Estimates from a network trained on simulations:

Calculations on Ac2OS2 (No. 197) with ML-hybrid DFT (HSE06) yield a predicted direct gap Eg^dir of 3.71 eV.

With ML-r2SCAN+rVV10, we obtain for Al12H30IKN6O6 (R-3) a predicted direct gap Eg^dir of 3.92 eV.

With ML-hybrid DFT (HSE06), we obtain for MnAuS2 (No. 2) a predicted direct gap Eg^dir of 1.10 eV.

With ML-hybrid DFT (HSE06), we obtain for Rb2TiV2O8 (P4bm) a predicted direct gap Eg^dir of 4.75 eV.

With ML-hybrid DFT (HSE06), we obtain for Ca2NpP3 (No. 40) a predicted direct gap Eg^dir of 1.03 eV.

With ML-r2SCAN+U+rVV10, we obtain for CsMnICl2 (P21/m) a predicted direct gap Eg^dir of 4.21 eV.

Calculations on C8H10Mn3N8S10 (P21/c) with ML-hybrid DFT (HSE06) yield a predicted direct gap Eg^dir of 2.87 eV.

Calculations on Li5TiP3 (Pnma) with ML-r2SCAN+rVV10 yield a predicted direct gap Eg^dir of 1.01 eV.

Calculations on In2UO6 (No. 12) with ML-DFT (r2SCAN) yield a predicted direct gap Eg^dir of 1.99 eV.

With ML-r2SCAN+rVV10, we obtain for Rb(H2S)(SH) (No. 12) a predicted direct gap Eg^dir of 4.24 eV.

With ML-hybrid DFT (HSE06), we obtain for K2Hf(PO4)2 (No. 2) a predicted direct gap Eg^dir of 6.96 eV.

With ML-hybrid DFT (HSE06), we obtain for Te3GeO8 (Cmmm) a predicted direct gap Eg^dir of 4.28 eV.

With ML-r2SCAN+U, we obtain for PbFe3O(VO4)3 (No. 160) a predicted direct gap Eg^dir of 2.23 eV.

Calculations on NaSrCaMg2ScN4 (No. 11) with ML-hybrid DFT (HSE06) yield a predicted direct gap Eg^dir of 2.88 eV.

Calculations on TlY5O8 (I-4) with ML-DFT (r2SCAN) yield a predicted direct gap Eg^dir of 2.92 eV.

Calculations on GaAsSe4 (No. 82) with ML-HSE06+D3 yield a predicted direct gap Eg^dir of 2.15 eV.